# Learned estimates of DFT results for possibly hypothetical materials

When In0.4375Ga0.5625As0.625P0.375/AlP on GaAs(001) is calculated with ML-HSE06 + SOC (remark: this method failed a lab check), the valence band discontinuity ΔE$_v$ (positive if higher in In$_{0.4375}$Ga$_{0.5625}$As$_{0.625}$P$_{0.375}$) is 0.85 eV.
When the TiS$_2$–ML SnS interface is calculated with ML-r2SCAN+rVV10, the W$_{ad}$ (unrelaxed) is 0.40 J/m2.
We ran ML-r²SCAN on a (110) slab of CdHgTe$_2$ in C2/m and found that its IP is 5.35 eV.
When I-43d Bi4Ge3O12(100) on F-43m BeS(100) is calculated with ML-r2SCAN+rVV10 with HSE06 band edges, the valence band discontinuity ΔE$_v$ (positive if higher in Bi$_4$Ge$_3$O$_{12}$) is -1.26 eV.
We ran an ML model of a learned potential on a-Se$_{76}$As$_{16}$Ga$_6$Si$_2$ and found that its mass density is 4.19 g cm⁻³.
When a CaSnO$_3$/Ca$_{0.5}$Ba$_{0.5}$TiO$_3$ heterostructure, strained to K$_{0.5}$Na$_{0.5}$NbO$_3$ (001) is calculated with an ML model of a dielectric-dependent hybrid + SOC (remark: this method failed a lab check), the valence band discontinuity ΔE$_v$ (positive if higher in CaSnO$_3$) is -1.06 eV.
We ran an ML model of the study of adsorption in HSE06+D4 (starting from r2SCAN's structures) on the (001) surface of SrMgBi2 in P4/nmm and found that its HSE06-D4 adsorption energy of CO is -0.58 eV.
When interstitial H in LaSc4Ga3Ge4Se16 in P4 (in the growth that favours it most) is calculated with ML-r2SCAN+rVV10 with HSE06 band edges (remark: further charges may be stable), the defect formation energy E^f for a mid-gap Fermi level is 1.32 eV.
We ran ML-r²SCAN on GaHfAg$_2$S$_4$ in I$\bar{4}$ and found that its E$_{form}$ is -0.75 eV per atom.
When HgZn$_2$K$_3$AsP$_2$ in P4/nmm is calculated with ML-r2SCAN and r2SCAN+rVV10, the electronic part of the relative permittivity (ε$_{el}$) is 7.99.
We ran ML-r2SCANh on Ba3SrSb2O9 in P213 and found that its E$_{form}$ is -2.53 eV per atom.
When Rb6PbCl8 in R-3 is calculated with ML-r2SCAN+rVV10, the conduction-band effective mass is 3.2 m0.
When Tl in Cu at 900 K is calculated with ML-r²SCAN, the ΔG$_{seg}$ (bulk → GB) is -0.72 eV.
When the (001) surface of La2Hf6Cd17Ru4 in I4/mmm is calculated with ML-r²SCAN, the electron work function is 3.48 eV.
When amorphous Ta53Ba22Ti12Nb13 oxide is calculated with ML-r2SCAN+rVV10 (remark: a learned potential made the glass), the mass density is 6.42 g cm⁻³.
When Ge$_{14}$H$_{15}$BrIP$_3$O$_3$ in P$\bar{1}$ is calculated with ML-r2SCAN+rVV10, the conduction-band effective mass is 1.49 m0.
When Cs3AcAs2O6 in P-3m1 is calculated with ML-r²SCAN, the electronic part of the relative permittivity (ε$_{el}$) is 3.17.
We ran ML-GW (G0W0@r2SCAN) on NbTaNa$_2$N$_4$ in P2/m and found that its estimated bandgap energy is 1.65 eV.
We ran ML-r2SCAN+U on Ga$_3$AsP$_2$O$_8$ in P$\bar{1}$ and found that its effective hole mass is 4.3 m0.
When Ba$_8$Cs$_8$Sb$_7$P in P2/c (temperature: 300 K) is calculated with ML-r²SCAN, the phonon thermal conductivity of the isotopically pure crystal is 0.37 W/(m K).
When a La-on-Ca substitution in Al$_2$CaSr$_2$P$_4$ in P2$_1$ is calculated with ML-r2SCAN+rVV10 with HSE06 band edges (remark: further charges may be stable), the (+1/0) CTL above the VBM is 1.52 eV.
We ran ML-r²SCAN on NpGa4 in Imma and found that its E$_{form}$ is -0.35 eV per atom.
We ran ML-r2SCAN with HSE06's shift on a-Te$_{54}$Se$_{21}$Sb$_{18}$Ge$_7$ (remark: a learned potential made the glass; this method failed a lab check) and found that its estimated Tauc gap energy E$_T$ is 0.73 eV.
When Ni(111) bonded to Ta-terminated Ta$_2$N(10$\bar{1}$1) is calculated with ML-r2SCAN+rVV10 (remark: this method failed a lab check), the interface separation energy is 4.93 J/m2.
We ran ML-r²SCAN on the CaAg/ZnO(10$\bar{1}$0) interface and found that its interfacial energy is -2.51 J/m2.
When a (110) slab of Zr$_3$Y$_2$NaC$_4$N in I$\bar{4}$m2 is calculated with ML-r²SCAN, the H adsorption energy (r2SCAN) is -1.13 eV.
When the FeCo$_2$Al/InAlAs$_2$(110) interface is calculated with ML-r2SCAN with HSE06 band edges (remark: this method failed a lab check), the electron barrier height is 0.39 eV.
When GdCu3SiNi in P3 is calculated with ML-r²SCAN, the K$_0$ is 131 GPa.
We ran ML-HSE06 + SOC on a GaSb/InAs$_{0.125}$P$_{0.5625}$Sb$_{0.3125}$ heterostructure, strained to In$_{0.3}$Ga$_{0.7}$As (110) (remark: this method failed a lab check) and found that its valence band discontinuity ΔE$_v$ (positive if higher in GaSb) is 0.51 eV.
We ran ML-r²SCAN on NbRh3 on AlGaN2(000-1) and found that its interfacial energy is 1.92 J/m2.
We ran ML-RPBE on a (10$\bar{1}$1) slab of Ni$_7$Cr$_2$Ca$_3$ in R$\bar{3}$m and found that its RPBE ΔE$_{ads}$(*O) is -1.45 eV.
We ran ML-r²SCAN on largely disordered Zr$_3$Ca deposited on amorphous ZrO$_2$, with 4.5 O/nm² at the interface (remark: a learned potential made the glass) and found that its W$_{sep}$ (unrelaxed) is 4.01 J/m2.